Estimates for ideal, clean interfaces

[estimated r2SCAN+rVV10] Cmcm NbB(010) on P63mc AlN(10-10) (remark: this method failed a lab check: work of separation): work per unit area to separate the interface into two free surfaces = 2.96 J/m2
[estimated r2SCAN+rVV10] Pnma Cr3C2(100) on Pnma SrZrO3(010) (remark: this method failed a lab check: work of separation): work per unit area to separate the interface into two free surfaces = 2.35 J/m2
[estimated r2SCAN+rVV10] CaTi₂O₄(010) on a K₂S(111) substrate (remark: this method failed a lab check: work of separation): work per unit area to separate the interface into two free surfaces = 0.47 J/m2
[estimated r2SCAN+rVV10] Cu₁₅Si₄(100) on a LaSb(100) substrate: work per unit area to separate the interface into two free surfaces = 1.67 J/m2
[estimated r2SCAN+rVV10] Pm-3m ScPt(110) on I41/amd YSi2(001): work per unit area to separate the interface into two free surfaces = 2.48 J/m2
[estimated r2SCAN+rVV10] Tc(101̄0) on a CaCO₃(101̄4) substrate (remark: this method failed a lab check: work of separation): work per unit area to separate the interface into two free surfaces = 0.92 J/m2
[estimated r2SCAN+rVV10] Cr(110)/B-terminated YB₂(0001) interface (remark: this method has passed no lab check, and failed one on pairs that react): reversible work per unit area to separate the interface into two free surfaces = 6.17 J/m2
[estimated r2SCAN+rVV10] Ho(0001) on a Cu₂MgSiS₄(010) substrate (remark: this method failed a lab check: work of separation): work per unit area to separate the interface into two free surfaces = 1.85 J/m2
[estimated r2SCAN+rVV10] Nb(110)/CdF₂(110) interface (remark: this method failed a lab check: a work of adhesion's change between two substrates): reversible work per unit area to separate the interface into two free surfaces = 2.52 J/m2
[estimated r2SCAN+rVV10] I4/mmm Pt2Si(100) on P6322 Ni3N(0001): work per unit area to separate the interface into two free surfaces = 3.85 J/m2
[estimated r2SCAN+rVV10] Hf₂Ge(211) on a V₂B₃(010) substrate: work per unit area to separate the interface into two free surfaces = 4.29 J/m2
[estimated r2SCAN+rVV10] CuS(0001) on a HoRh(110) substrate: work per unit area to separate the interface into two free surfaces = 3.33 J/m2
[estimated r2SCAN+rVV10] Cmcm HfGe2(010) on R-3m RbSmO2(10-14) (remark: this method failed a lab check: work of separation): work per unit area to separate the interface into two free surfaces = 1.6 J/m2
[estimated r2SCAN+rVV10] Th(100) on a Ba₂HfS₄(001) substrate (remark: this method failed a lab check: work of separation): work per unit area to separate the interface into two free surfaces = 1.05 J/m2
[estimated r2SCAN+rVV10] P4132 Ta3Al2C(100) on Pm-3m Sr3SnO(100): work per unit area to separate the interface into two free surfaces = 2.22 J/m2
[estimated r2SCAN+rVV10] Pm-3m TbMg(110) on Fm-3m KCl(110) (remark: this method failed a lab check: work of separation): work per unit area to separate the interface into two free surfaces = 0.43 J/m2
[estimated r2SCAN+rVV10] Pt(111)/rock salt-structured TaN(110) interface (remark: this method has passed no lab check, and failed one on pairs that react): reversible work per unit area to separate the interface into two free surfaces = 4.7 J/m2
[estimated r2SCAN+rVV10] Pm-3m LaZn(111) on R-3c Al2O3(0001) (remark: this method failed a lab check: work of separation): work per unit area to separate the interface into two free surfaces = 2.08 J/m2
[estimated r2SCAN+rVV10] Fm-3m Al(100) on Pm-3m HoRh(110): work per unit area to separate the interface into two free surfaces = 3.01 J/m2
[estimated r2SCAN+rVV10] InTe(100) on a Mo₂N(101) substrate: work per unit area to separate the interface into two free surfaces = 2.64 J/m2
[estimated r2SCAN+rVV10] rhombohedral GeTe(112̄0) on a MgGeN₂(100) substrate: work per unit area to separate the interface into two free surfaces = 1.03 J/m2
[estimated r2SCAN+rVV10] TbHg(110) on a FeSi(110) substrate (remark: this method failed a lab check: work of separation): work per unit area to separate the interface into two free surfaces = 2.86 J/m2
[estimated r2SCAN+rVV10] MnPd(110) on a zinc-blende BN(110) substrate (remark: this method failed a lab check: work of separation): work per unit area to separate the interface into two free surfaces = 1.87 J/m2
[estimated r2SCAN+rVV10] Cr₃C₂(001) on an AuSn(101̄0) substrate: work per unit area to separate the interface into two free surfaces = 2.51 J/m2